Machine-learning estimates for possibly hypothetical materials (not simulated directly).

ML-r2SCAN+rVV10 shifted to the HSE06 gap predicts that K6Ge6Te10Se5 [Cm, #8] has a direct absorption coefficient at 589 nm of 2.0 per μm.
ML-r2SCAN meta-GGA gives Li3NbO4 [I4/mmm, #139] a maximum polar-mode LO frequency ωLO of 805 cm^-1.
ML-r2SCAN meta-GGA gives MnIr3Ga2 [P-3m1, #164] a Debye sound velocity vD of 2.84 km/s.
ML-r2SCAN+U shifted to the HSE06 gap gives SrFe2Ta2(PO4)6 [P21/c, #14] a predicted excess of the optical onset over the energy gap of 0.056 eV.
ML-r2SCAN+rVV10 gives Ti3In4S11 [Cmcm, #63] an interband part of Im ε(ω) at a photon energy of 0.75 eV of 4.66.
ML-r2SCAN + SOC predicts that Ca3GeAsC2N3Cl4 [P21, #4] has a k-linear conduction-band spin-splitting coefficient of 0.0924 eV Å.
ML-r2SCAN meta-GGA predicts that CaLaZnAu3 [R-3m] has an elastic stiffness constant C44 of 16.0 GPa.
ML-r2SCAN+U gives YCrS3 [Pnma, #62] a lattice vibrational free energy at 298 K of 2 meV per atom.
ML-r2SCAN meta-GGA predicts that Mg2ZrO4 [C2/m, #12] has an intensity of the strongest IR band of 1458 km/mol.
ML-r2SCAN+U predicts that Mg4V2O9 [C2/m, #12] has an energy of the lowest non-ferromagnetic order relative to the ferromagnetic state of 0 meV per magnetic atom.
ML-r2SCAN+rVV10, against HSE06's band edges predicts that a bromine interstitial in Pr3Si2O7I3 [P21, #4] (remark: 4f levels left out) has a distance of the deepest charge transition level from the closer band edge of 1.40 eV.
ML-r2SCAN meta-GGA predicts that Ga3Si2Te5Rh5 [Pbca, #61] has a cohesive energy of the solid of 4.34 eV atom⁻¹.